(010)-oriented CaGeS2 surface (Pmn2_1) by ML-DFT-r2SCAN → ionisation energy 4.80 eV
C16H12O5S (P-1) by ML-r2SCAN+rVV10 → formation energy per atom -0.22 eV atom⁻¹